rhombohedral Au3AsTe4 (space group R3m) / ML-GGA-PBEsol / DOS(E_F) 0.478 per eV per atom
Ca2CoAgN (space group P4/mmm) / ML-r²SCAN / mean-field ordering temperature 1039 K